Formula & Symmetry & Case & Functional & Ionization energy [eV] \\
\hline
LaLiS$_{3}$Sr & Pnma, #62 & (100) face, from the bulk band edges & ML-HSE06 & 5.9 \\
Cs$_{8}$GaRbSb$_{5}$Sc & I-4, #82 & (110) face, from the bulk band edges & ML-HSE06 & 2.6 \\
Cr$_{2}$Se$_{3}$ & P-31c, #163 & (2-1-14) face, from the bulk band edges & ML-r2SCAN & 5.4 \\
KGd(SO4)2 & P-1 & (01-1) surface, from the bulk band edges & ML-r2SCAN & 7.8 \\
Cs$_{4}$Fe$_{2}$O$_{5}$ & P2$_{1}$/c, #14 & (100) face, from the bulk band edges & ML-HSE06 & 3.4 \\
CaGeO$_{3}$ & P2$_{1}$/c, #14 & (100) face, from the bulk band edges & ML-HSE06 & 7.9 \\
Al$_{2}$O$_{8}$SbTa & Imm2, #44 & (114) face, from the bulk band edges & ML-HSE06 & 8.8 \\
CsF$_{6}$Pt & P-1, #2 & (10-1) face, from the bulk band edges & ML-HSE06 & 9.2 \\
Mg3Mn3SiSn2O12 & P-42m & (110) surface, from the bulk band edges & ML-HSE06 & 5.5 \\
BeZnSe2 & P3m1 & (11-20) surface, from the bulk band edges & ML-HSE06 & 6.1 \\
F$_{3}$In & R-3c, #167 & (10-11) face, from the bulk band edges & ML-r2SCAN & 11.1 \\
F$_{6}$ReSr & C2/m, #12 & (001) face, from the bulk band edges & ML-HSE06 & 7.7 \\
Ag2SnTe2S & Cmc21 & (310) surface, from the bulk band edges & ML-HSE06 & 5.5 \\
RaSr$_{5}$Te$_{6}$ & C2/m, #12 & (131) face, from the bulk band edges & ML-HSE06 & 4.8 \\
LiO$_{7}$P$_{2}$W & C2, #5 & (001) face, from the bulk band edges & ML-r2SCAN+U & 6.3 \\
CaMg$_{4}$O$_{5}$ & I4/m, #87 & (110) face, from the bulk band edges & ML-r2SCAN+U & 4.8 \\
IrNa$_{8}$O$_{6}$ & R-3, #148 & (8-3-52) face, from the bulk band edges & ML-HSE06 & 3.1 \\
HgMg$_{2}$Se$_{3}$ & Cc, #9 & (010) face, from the bulk band edges & ML-HSE06 & 6.6 \\
K3Y3USe8 & R3m & (11-20) surface, from the bulk band edges & ML-r2SCAN+rVV10 & 4.3 \\
BiNbO$_{4}$ & P2$_{1}$/c, #14 & (100) face, from the bulk band edges & ML-r2SCAN+U & 5.8 \\
AgCl$_{6}$InZn & C2/c, #15 & (001) face, from the bulk band edges & ML-HSE06 & 7.5 \\
CeHfO$_{4}$ & C2/c, #15 & (11-1) face, from the bulk band edges & ML-HSE06 & 7.0 \\
Cd$_{6}$Hg$_{3}$Se$_{12}$Si & P-1, #2 & (101) face, from the bulk band edges & ML-r2SCAN+rVV10 & 5.8 \\
As$_{2}$Co$_{3}$O$_{12}$V & P2/c, #13 & (111) face, from the bulk band edges & ML-HSE06 & 8.5 \\